GdTmC₁₂N₁₈ in Cmcm, No. 63 by ML-r²SCAN -> effective mass (holes) 7 m_0